# Estimates from a network trained on simulations

According to ML-r²SCAN+rVV10, the (001) surface of Sr3Sn2As4 (C2/c) has an E_surf of 0.6 J/m².
According to ML-r²SCAN+rVV10, a (001) slab of monoclinic ErBa2Br7 (P21/c, monoclinic) has an E_surf of 0.4 J/m².
At the ML-r2SCAN level, a (110) slab of orthorhombic SnHgLi2Se4 (Pmn21, orthorhombic) shows an E_surf of 0.2 J/m².
According to ML-r2SCAN, a (001) slab of tetragonal FeCrLuO4 (P42/nmc, tetragonal) has an E_surf of 1.4 J/m².
According to ML-r2SCAN, the (103) surface of Pd2AuHg (I4/mmm) has an E_surf of 1.2 J/m².
At the ML-r2SCAN level, the (001) surface of CaZn3Ge2 (Imma) shows an E_surf of 0.7 J/m².
At the ML-r2SCAN level, the (11-1) surface of Cr3NiAs4 (Pm) shows an E_surf of 1.0 J/m².
According to ML-r2SCAN, a (101) slab of tetragonal MnY2BaS5 (I4/mcm, tetragonal) has an E_surf of 0.7 J/m².
At the ML-r2SCAN level, a (10-10) slab of hexagonal CrLu7Ca35Ge25 (P-6, hexagonal) shows an E_surf of 0.9 J/m².
At the ML-r²SCAN+rVV10 level, the (102) surface of CdSnBi2 (I-42d) shows an E_surf of 0.4 J/m².
According to ML-r2SCAN, a (10-12) slab of hexagonal ZnMo2TiB2 (P63/mmc, hexagonal) has an E_surf of 2.7 J/m².
According to ML-r²SCAN+rVV10, a (001) slab of triclinic C20H24Br2N8O6S2 (P-1, triclinic) has an E_surf of 0.1 J/m².
At the ML-r2SCAN level, a (010) slab of monoclinic CdAg2SiSe2S2 (Pc, monoclinic) shows an E_surf of 0.3 J/m².
At the ML-r²SCAN+rVV10 level, the (0001) surface of AuB2 (P6/mmm) shows an E_surf of 1.2 J/m².
At the ML-r²SCAN+rVV10 level, a (001) slab of tetragonal BiNi2HfCaSb (P-4m2, tetragonal) shows an E_surf of 1.3 J/m².
According to ML-r2SCAN, a (301) slab of tetragonal Sc8C2N3 (I4mm, tetragonal) has an E_surf of 1.4 J/m².